Approximate values from a learned model for real and hypothetical materials:

When AgIn3Al3CaAs7 (Cc) is calculated with ML-r²SCAN, the θ_D (from mean phonon frequency) is 332 K. When In2Mn3F8 (C2/m) is calculated with ML-r2SCAN+U+rVV10, the θ_D (from mean phonon frequency) is 398 K.